A fitted model's guesses for materials that may not exist (not first-principles results):

* interface between Be5Au and AlGaN2(0001): ML-r2SCAN interface energy -0.84 J/m²